Task: estimate the ML-r2SCAN+rVV10 result for ordered Sm2Sn1.5Ge1.5Au in P-6m2, hexagonal.
Answer: formation energy -0.76 eV per atom